Estimated by a model fitted to DFT

When a complex of a Ba_Zr substitution and Y substituting for Zr in monoclinic ZrO2 is calculated with ML-HSE06, the energy lowering upon pairing, Ba_Zr(0) + Y_Zr(-1) → Ba_Zr–Y_Zr(-1) is 0.31 eV.

We ran ML-HSE06 on a complex of Fe replacing an Y atom and Zn on the Y site in bixbyite Y2O3 (remark: shallow levels aren't counted) and found that its position of the +3/+2 level above the VBM is 0.13 eV.

When La on Hf's site next to interstitial vanadium (V, which isn't a vacancy) in monoclinic HfO2 (P21/c) is calculated with estimated HSE06 (remark: shallow levels aren't counted), the (+2/+3) level relative to the valence band maximum is 0.13 eV.

When a nearest-neighbor pair of an extra, interstitial chromium atom and a Si_In substitution in bixbyite In2O3 (Ia-3) is calculated with estimated HSE06, the fixed-charge binding energy for Si_In(+1) + Cr_i(+2) → Si_In–Cr_i(+3) is 0.23 eV.

When the nearest-neighbour configuration of substitutional Sc on the Si site and substitutional Na on the Si site in 4H-SiC (P63mc) is calculated with surrogate HSE06, the Fermi-level-dependent binding energy at mid-gap is -0.31 eV.

When substitutional Na on the C sublattice diffusing with a C vacancy in TaC (rock-salt) is calculated with surrogate r2SCAN, the migration barrier is 4.03 eV.

When O substituting for Al beside Cd replacing an Al atom in corundum (Al2O3) is calculated with ML-HSE06, the binding energy for Cd_Al(-1) + O_Al(-1) → Cd_Al–O_Al(-2) is 0.34 eV.

We ran estimated HSE06 on the F_i-O_i pair in α-quartz SiO2 (P3221) and found that its complex binding energy, F_i(0) + O_i(+1) → F_i–O_i(+1) is 1.4 eV.

We ran ML-predicted HSE06 on a Ba atom occupying a Mg site paired with F at an O site in rock-salt MgO (remark: shallow levels aren't counted) and found that its E_C − ε(+2/+1) is 6.35 eV.

We ran surrogate HSE06 on the nearest-neighbour configuration of one Si atom in place of a host B atom and a single Ge atom replacing B in h-BN (P63/mmc) (remark: shallow levels aren't counted) and found that its transition level above valence band (+2/+1) is 2.31 eV.

When Ga on Ge's site next to interstitial O in zinc-blende SiGe (F-43m) (an ordered alloy) is calculated with ML-estimated HSE06, the Fermi-level-dependent binding energy at mid-gap is 0.12 eV.

We ran ML-estimated HSE06 on a complex of Lu substituting for Hf and an extra, interstitial O atom in Hf0.5Zr0.5O2 in hafnia's polar orthorhombic form, with Hf and Zr in alternate (001) planes (remark: shallow levels aren't counted) and found that its E_C − ε(+1/-1) is 4.42 eV.